- PdSn/CdSe (0001): ML-r2SCAN with HSE06 band edges (remark: this method failed a lab check) n-type SBH 0.00 eV